Machine-learning estimates, not calculations

Within ML-predicted HSE06, a nearest-neighbor Gaᵢ–Mo_Ga pair in monoclinic Ga₂O₃ (remark: shallow levels aren't counted) is found to have a (2+/1+) level's depth below the conduction band minimum of 0.54 eV. Interstitial arsenic (Asᵢ) diffusion in wurtzite BeO [#186] (q = +5) was studied in ML-r2SCAN, where its migration barrier equals 3.29 eV. Within estimated HSE06, a nearest-neighbor Niᵢ–Mg_In pair in zinc-blende InP is found to have a binding energy of the complex (neutral pair from neutral constituents, energy cost of separating the pair) of 0.98 eV. Within estimated HSE06, a nearest-neighbor Feᵢ–Be_Ti pair in anatase TiO₂ [#141] is found to have a binding energy of the complex (Be_Ti (q = -2) + Feᵢ (q = +1) -> (Be_Ti–Feᵢ) (q = -1), energy cost of separating the pair) of 0.81 eV. Within estimated HSE06, Be on Si's site next to Si on Hf's site in HfSiO4 [I41/amd] (remark: shallow levels aren't counted) is found to have a (0/1−) level's depth below the conduction band minimum of 5.49 eV. Within ML-HSE06, a nearest-neighbor Sn_Al–Be_Al pair in alpha-Al₂O₃ is found to have a binding energy of the complex (Be_Al (q = -1) + Sn_Al (q = +1) -> (Be_Al–Sn_Al) (q = 0), energy cost of separating the pair) of 0.77 eV. C on Cd's site next to Cl on Te's site in zinc-blende CdTe [F-43m] was studied in ML-estimated HSE06, where its binding energy of the complex (C_Cd (q = 0) + Cl_Te (q = +1) + e⁻ -> (C_Cd–Cl_Te) (q = 0), energy cost of separating the pair) equals 0.81 eV. Hf migration by the interstitial mechanism in Si2N2O [Cmc21] (orthorhombic, charge +1) was studied in surrogate HSE06, where its migration barrier equals 1.08 eV.